ML-r²SCAN predicts that Pb3O4 (red lead) [P42/mbc] has a hole-polaron binding energy E_b of 124 meV.
ML-r²SCAN predicts that Se5 Y6 Zn1 [C2/m] has a light transmittance τ_v of a 10 nm layer of 52 %.
ML-r²SCAN + spin-orbit coupling predicts that Ca3MgTe4 [Pm-3m] has an E_g (r2SCAN+SOC) of 1.1 eV.
ML-r²SCAN+rVV10 shifted to the HSE06 gap predicts that Al2 Ca3 Te6 [C2/c] has an optical absorption edge at 1 μm⁻¹ (direct transitions only) of 2.9 eV.